Output of a DFT surrogate for known or invented materials

[ML-r²SCAN with hybrid band edges] amorphous Pr₀.₇Si₀.₃O₁.₆₅/monolayer MoS₂ interface (remark: a learned potential made the glass; this method failed a lab check; 4f levels left out): electron barrier = 3.6 eV